{"compound": "BaAuCuZn", "space_group": "R3m, #160", "method": "ML-r2SCAN", "position of the lowest plasmon resonance [eV]": 7.6}
{"compound": "Zr3Pd2Al7", "space_group": "R-3m", "method": "ML-r2SCAN", "position of the lowest plasmon resonance [eV]": 16.6}
{"compound": "Hf₈AlCoGe₉", "space_group": "Pmm2, #25", "method": "ML-r2SCAN", "position of the lowest plasmon resonance [eV]": 18.6}
{"compound": "Sr₂BiPd₃Ga₄", "space_group": "P4̄m2, #115", "method": "ML-r2SCAN", "position of the lowest plasmon resonance [eV]": 12.2}